| formula | space group | system | functional | remark | result |
|---|---|---|---|---|---|
| La7Se10 | P-1 | - | ML-r2SCAN | - | plasma energy 1.22 eV |
| F3Li2Rb | Pmmn | - | ML-r2SCAN | - | formation energy per atom -3.07 eV atom⁻¹ |
| CaSn(SO4)3 | P3 | - | ML-r2SCAN | - | ε_∞ 2.48 |
| Ge2La3N6 | I4/mmm | (1 0 1) slab | ML-r2SCAN | - | surface energy per unit area 0.97 J/m^2 |
| Ba3W in contact with a-ZrO2, with 4.5 O/nm² at the interface | - | - | ML-r2SCAN | a learned potential made the glass; this method failed a lab check | Φ_m,eff 3.43 eV |
| Co8P6ThTi2 | P4_2/mnm | - | ML-r2SCAN | - | formation energy per atom -0.85 eV atom⁻¹ |
| AlLi6S3SeTe | Cm | - | ML-r²SCAN+rVV10 | - | effective mass (holes) 1.29 m_0 |
| Ag3BiTe3 | P6_3/m | (10-10) slab | ML-r2SCAN | - | r²SCAN adsorption energy of NH3 -0.63 eV |
| Re15Ru4Sc11SmW4 | F-43m | (3 1 1) slab | ML-r2SCAN | - | surface energy per unit area 2.69 J/m^2 |
| Ag4Ga6Ge16Mg5 | F-43m | - | ML-r²SCAN, quasi-harmonic to first order | - | r²SCAN orientation-averaged coefficient of linear thermal expansion at room temperature 13.0 ×10⁻⁶ K⁻¹ |
| potassium hexachlorotellurate | Fm-3m | (1 1 1) slab | ML-r²SCAN+rVV10 | - | ionisation energy 6.42 eV |
| LaRhSb3 | Cmme | - | ML-r2SCAN | - | estimated band-gap energy 0.00 eV |
| glassy Zr0.66Ti0.34O1.263N0.491 | - | - | ML-r²SCAN+rVV10 | a learned potential made the glass | energy of formation from the elements -2.99 eV atom⁻¹ |
| amorphous Si41La39Al12Sc8 oxide | - | - | an ML model of a learned potential | - | mass density 4.28 g/cm3 |
| IKO6Sn | P312 | - | ML-r2SCAN | - | optical dielectric constant calculated with r2SCAN 2.89 |
| AgNbO3/PbZrO3 heterojunction on AgNbO3(001) | - | - | an ML model of a dielectric-dependent hybrid with spin–orbit coupling | this method failed a lab check | band offset CBM(PbZrO3) − CBM(AgNbO3) 1.17 eV |
| F20O4S2Se2Si | I4mm | (0 0 1) slab | ML-r²SCAN+rVV10 | - | surface energy per unit area 0.12 J/m^2 |
| glassy 89.3TiO2·9.1HfO2·1.5Bi2O3 | - | - | ML-r²SCAN+rVV10 | a learned potential made the glass | mass density 4.70 g/cm3 |
| Os(0001) bonded to Hf-terminated SrHfO3(101) | - | - | ML-r²SCAN+rVV10 | this method failed a lab check | W_sep 1.62 J/m^2 |
| GaLaS5Sn | C2/c | (1 1 0) slab, from the bulk band edges | ML-r2SCAN | - | ionisation energy 6.58 eV |
| YCuAlP | P4/nmm | - | ML-r²SCAN+rVV10 | - | formation energy per atom -0.86 eV atom⁻¹ |
| potassium metagallate | R-3m | K interstitial migration, ion charge: 1, path: the easiest | ML-HSE06 on a learned potential's paths | - | migration energy 0.16 eV |
| monolayer WSe2 on RhTe2 | - | - | ML-r²SCAN+rVV10 | - | rigid work of separation 0.32 J/m^2 |
| YZn2Ag6 | P4/mmm | - | ML-r2SCAN | - | formation energy per atom -0.12 eV atom⁻¹ |
| Ir(111)–SnO monolayer interface | - | - | ML-r²SCAN+rVV10 with HSE06 band edges | this method failed a lab check | Schottky barrier height for electrons 1.73 eV |
| Hg4SbPBr2Cl2 | C2/m | - | ML-r²SCAN+rVV10 | - | average electron effective mass 0.34 m_0 |
| In0.125Ga0.875As/In0.1875Ga0.8125As on GaAs(001) | - | - | ML-HSE06 with spin–orbit coupling | this method failed a lab check | band offset VBM(In0.125Ga0.875As) − VBM(In0.1875Ga0.8125As) -0.02 eV |
| In5PdSc | P4/mmm | - | ML-r2SCAN | - | intrinsic resistivity at 300 K 18.1 μΩ·cm |
| V in Ni at 400 K | - | - | ML-r2SCAN | - | grain boundary segregation free energy -0.20 eV |
| orthorhombic BaTiO3(010) grown on Nd2O3(0001) | - | - | ML-r²SCAN+rVV10 with HSE06 band edges | 4f levels left out | band offset VBM(BaTiO3) − VBM(Nd2O3) -0.51 eV |
| In0.75Al0.25P0.75Sb0.25/Al0.6875Ga0.3125As on InAs(001) | - | - | ML-HSE06 with spin–orbit coupling | this method failed a lab check | band offset CBM(Al0.6875Ga0.3125As) − CBM(In0.75Al0.25P0.75Sb0.25) 0.13 eV |
| BaGaNi2 | Pmmn | (1 0 0) slab | ML-r2SCAN | - | r²SCAN adsorption energy of CO -2.32 eV |